Source of all values: a machine-learned model estimating the named method's output, not calculations or measurements. Some random noise has been added.

The ML-predicted r²SCAN value of the relaxed work of separation (cost per unit area of detaching the film, with the impurity on the more favourable face) for a layer of Sn(100) on a substrate of molybdenum disilicide-structured WSi2(001) with 0.67 ML of O sandwiched between them (remark: not checked against measurements) is 1.0 J/m2.
For the relaxed separation work (lower of the values for leaving the impurity on the film or on the substrate) for La(001) in contact with wurtzite-structured GaN(11-20) across an interface containing 1.8e14 atoms/cm² of C (remark: this method failed its lab check), the ML-predicted r2SCAN+rVV10 value is 2.89 J/m2.
The impurity-modified work of separation for In(101) bonded to cubic perovskite-structured SrMoO3(110) with Al at a dose of 3.6e14 cm^-2 in between (remark: not checked against measurements), according to ML-predicted r²SCAN, is 1.1 J/m2.
ML-predicted r2SCAN+rVV10 puts the relaxed work of separation for an interface holding an amount of H equivalent to 2/3 ML between Co(0001) and TaN-terminated ε-Fe2N-structured Ta2N(-12-11) (remark: this method has passed no lab check, and failed one on pairs that react) at 2.9 J/m2.
Evaluating the relaxed work of separation (cost per unit area of detaching the film, with the impurity on the more favourable face) for Ru(0001) on In2O3(0001) (corundum type) with 11.5 atoms/nm² of F between them (remark: this method failed a lab check: a work of adhesion's change between two substrates) with ML-predicted r2SCAN+rVV10 gives 0.8 J/m2.
For a system consisting of rock salt-structured VC(001) covered first with 0.90 ML of B and then with Ag(001) (remark: not checked against measurements), the ML-predicted r²SCAN work of separation (relaxed separated slabs minus the joined interface, per unit area, with the impurity on its preferred side) is 1.7 J/m2.
The ML-predicted r²SCAN result for the relaxed adhesion energy (work per area to split the interface, minimized over which surface keeps the impurity) of a layer of Pb(001) on a substrate of TaN-terminated TaN(11-21) (ε-TaN type) with O at 0.89 monolayer coverage sandwiched between them (remark: not checked against measurements) is 0.4 J/m2.
Our ML-predicted r2SCAN+rVV10 estimate of the relaxed work of separation (cost per unit area of detaching the film, with the impurity on the more favourable face) for the Mg(0001)/W-terminated tungsten carbide-structured WC(0001) boundary decorated with 3.0 atoms/nm² of F (remark: this method has passed no lab check, and failed one on pairs that react) is 2.4 J/m2.
Question: For TiN(001) in contact with rock salt-structured MgO(110) across an interface containing 0.38 ML of C (remark: not checked against measurements), what is the separation energy per unit area (after relaxation, impurity kept on the side that minimizes the energy) in ML-predicted r²SCAN? Answer: 0.9 J/m2.
Checked the ML-predicted r²SCAN work of separation (relaxed separated slabs minus the joined interface, per unit area, with the impurity on its preferred side) for the La(111)/B-terminated aluminium diboride-structured ZrB2(0001) interface with 6.4 atoms/nm² of P (remark: not checked against measurements) and got 2.2 J/m2.
System: the Au(001)/scheelite-structured CaMoO4(001) junction incorporating 0.92 ML of S (remark: this method failed a lab check: a work of adhesion's change between two substrates); functional: ML-predicted r2SCAN+rVV10; film-substrate work of separation (including relaxation, with the impurity remaining on the surface where it is more stable): about 0.35 J/m2.
According to ML-predicted r2SCAN+rVV10, the relaxed separation work for Al2O3(11-20) (corundum type) coated with Ta(110), with 9.8e14 C atoms per square centimetre at the boundary (remark: this method failed a lab check: a work of adhesion's change between two substrates) equals 2.1 J/m2.
Question: For Co(0001) on Ta-terminated TaN(10-11) (tungsten carbide type) with 2.5 Cl atoms per square nanometre between them (remark: not checked against measurements), what is the relaxed separation energy per unit area in ML-predicted r²SCAN? Answer: 1.8 J/m2.
The ML-predicted r²SCAN value of the film-substrate work of separation (including relaxation, with the impurity remaining on the surface where it is more stable) for the Cu(111)-on-BaO-terminated cubic perovskite-structured BaZrO3(001) interface carrying 0.10 ML of O (remark: not checked against measurements) is 0.9 J/m2.
For a system consisting of the Bi(0001)/anti-rutile-structured Ti2N(111) interface after the addition of P at a dose of 5.5e14 cm^-2 (remark: this method has passed no lab check, and failed one on pairs that react), the ML-predicted r2SCAN+rVV10 relaxed separation energy per unit area is 0.4 J/m2.
Q: What is the ML-predicted r²SCAN relaxed separation work (lower of the values for leaving the impurity on the film or on the substrate) for W(110) deposited over O at an areal density of 9.4 nm^-2 on N-terminated TaN(10-12) (tungsten carbide type) (remark: not checked against measurements)? A: 1.4 J/m2.
